{"compound": "Sb3AsSe3S3", "space_group": "P-31c", "method": "ML-r2SCAN", "elastic shear modulus [GPa]": 15.1}
{"compound": "Cu1 K1 Li1 O10 Si4 (0 1 0) surface", "space_group": "P-1, no. 2", "system": "from the bulk band edges", "method": "ML-r2SCAN", "E_vac − E_VBM [eV]": 5.43}
{"compound": "Ga4 Y5", "space_group": "P63/mcm, no. 193", "system": "gallium–yttrium anti-site defect pair, charge: 0", "method": "ML-r2SCAN", "antisite pair formation energy (nearby sites) [eV]": 2.26}
{"compound": "NiTiTeO6", "space_group": "P-31c", "method": "ML-r2SCAN+U", "bulk modulus [GPa]": 147}